Machine-learning estimates, not calculations

[surrogate HSE06 hybrid DFT] rhombohedral LaAlO3, complex formed by a Sc substitutional on La and a Mg substitutional on Al (Sc_{La}–Mg_{Al}): pairing energy for (Mg_{Al}-Sc_{La})⁺ formed from Mg_{Al}⁰ + Sc_{La}⁺ (positive = bound) = 0.49 eV
[ML-HSE06 hybrid DFT] wurtzite GaN (P6_3mc), complex formed by Co in an interstitial position and a Hf substitutional on Ga (Co_{i}–Hf_{Ga}): pairing energy for (Hf_{Ga}-Co_{i})³⁺ formed from Hf_{Ga}⁺ + Co_{i}²⁺ (positive = bound) = -0.93 eV
[ML-estimated HSE06 hybrid DFT] 2H-MoS2 (P63/mmc), Na on Mo's site next to W on Mo's site: pairing energy for Fermi level in the middle of the gap (positive = bound) = 0.08 eV
[ML-predicted HSE06 hybrid DFT] monoclinic ZrO2 (P2_1/c), complex formed by an Y substitutional on Zr and a B substitutional on Zr (Y_{Zr}–B_{Zr}): pairing energy for Fermi level at the host's own trapped hole's level (positive = bound) = 0.65 eV
[ML-estimated HSE06 hybrid DFT] ferroelectric orthorhombic HfO2, complex formed by Ni in an interstitial position and a Ca substitutional on Hf (Ni_{i}–Ca_{Hf}): pairing energy for (Ca_{Hf}-Ni_{i})⁰ formed from Ca_{Hf}²⁻ + Ni_{i}²⁺ (positive = bound) = 1.2 eV
[ML-predicted HSE06 hybrid DFT] bixbyite In2O3, complex formed by a Si substitutional on In and a Sc substitutional on In (Si_{In}–Sc_{In}): pairing energy for neutral defects (positive = bound) = 0.16 eV
[ML-predicted HSE06 hybrid DFT] rutile (TiO2), complex formed by a Si substitutional on Ti and a F substitutional on O (Si_{Ti}–F_{O}): pairing energy for (F_{O}-Si_{Ti})⁺ formed from F_{O}⁺ + Si_{Ti}⁰ (positive = bound) = 0.05 eV
[surrogate HSE06 hybrid DFT] cubic MgO (Fm-3m), complex formed by a P substitutional on Mg and an Al substitutional on Mg (P_{Mg}–Al_{Mg}): pairing energy for Fermi level at the conduction band minimum (positive = bound) = 1.95 eV
[ML-estimated HSE06 hybrid DFT] monoclinic Ga2O3, complex formed by a La substitutional on Ga and a C substitutional on O (La_{Ga}–C_{O}): pairing energy for (C_{O}-La_{Ga})²⁺ formed from C_{O}²⁺ + La_{Ga}⁰ (positive = bound) = 0.35 eV
[ML-predicted HSE06 hybrid DFT] zinc-blende GaAs (F-43m), Sn on Ga's site next to interstitial Be: pairing energy for Fermi level at the conduction band minimum (positive = bound) = 0.22 eV
[ML-estimated HSE06 hybrid DFT] monoclinic HfZrO4 (Pc), complex formed by a Zr vacancy and a Ba substitutional on Hf (V_{Zr}–Ba_{Hf}), chemically ordered alloy: pairing energy for neutral defects (positive = bound) = 2.29 eV
[estimated HSE06 hybrid DFT] tetragonal SrTiO3 (I4/mcm), complex formed by a La substitutional on Sr and a C substitutional on Sr (La_{Sr}–C_{Sr}): pairing energy for (C_{Sr}-La_{Sr})⁻ formed from C_{Sr}²⁻ + La_{Sr}⁺ (positive = bound) = 0.19 eV